{"formula": "C2/c Al2Ge2O7(11-1) on P63/mmc WSe2(0001)", "xc": "ML-r2SCAN+rVV10 with HSE06 band edges", "valence offset (film less substrate) [eV]": -3.85}
{"formula": "NaBr(110)/RuSb2(101) interface", "xc": "ML-r2SCAN+rVV10 with HSE06 band edges", "valence offset (film less substrate) [eV]": -2.98}
{"formula": "P42/nmc ZrO2(100) on Cmcm Al2TiO5(011)", "xc": "ML-r2SCAN+rVV10 with HSE06 band edges", "valence offset (film less substrate) [eV]": 0.01}
{"formula": "GaAs(110)/Cu2WS4(001) interface", "xc": "ML-r2SCAN+rVV10 with HSE06 band edges", "valence offset (film less substrate) [eV]": 1.40}
{"formula": "SrTiO3(100)/AlGaAs2(100) [zincblende (110)] interface", "xc": "ML-r2SCAN+rVV10 with HSE06 band edges", "valence offset (film less substrate) [eV]": -2.79}
{"formula": "SrZnF4(001)/Ge(110) interface, lattice match 2", "xc": "ML-r2SCAN+rVV10 with HSE06 band edges", "valence offset (film less substrate) [eV]": -6.06}
{"formula": "MgF2(110)/In6WO12(11-20) interface", "xc": "ML-r2SCAN+rVV10 with HSE06 band edges", "valence offset (film less substrate) [eV]": -3.24}
{"formula": "RbI(110)/CaCN2(01-12) interface", "xc": "ML-r2SCAN+rVV10 with HSE06 band edges", "valence offset (film less substrate) [eV]": -0.71}
{"formula": "cubic HfO2(110)/CdSiAs2(110) interface", "xc": "ML-r2SCAN+rVV10 with HSE06 band edges", "valence offset (film less substrate) [eV]": -3.40}
{"formula": "ilmenite-type CaSnO3(0001)/Bi2Te2S(0001) interface", "xc": "ML-r2SCAN+rVV10 with HSE06 band edges", "valence offset (film less substrate) [eV]": -0.86}
{"formula": "Pmn21 Cu2CdGeS4(110) on I-42d AgAlSe2(103)", "xc": "ML-r2SCAN+rVV10 with HSE06 band edges", "valence offset (film less substrate) [eV]": 0.42}
{"formula": "RuGa2(001)/AlAs(110) interface, lattice match 2", "xc": "ML-r2SCAN+rVV10 with HSE06 band edges", "valence offset (film less substrate) [eV]": 1.28}
{"formula": "RbI(100)/Al2TiO5(010) interface", "xc": "ML-r2SCAN+rVV10 with HSE06 band edges", "valence offset (film less substrate) [eV]": 2.16}
{"formula": "C2/m BiSe2(100) on I-42d AgAlTe2(110)", "xc": "ML-r2SCAN+rVV10 with HSE06 band edges", "valence offset (film less substrate) [eV]": -0.21}
{"formula": "AgAlS2(101)/NaN3(01-12) interface", "xc": "ML-r2SCAN+rVV10 with HSE06 band edges", "valence offset (film less substrate) [eV]": 1.18}
{"formula": "AgAuF4(110)/CdTe(110) interface", "xc": "ML-r2SCAN+rVV10 with HSE06 band edges", "valence offset (film less substrate) [eV]": -1.57}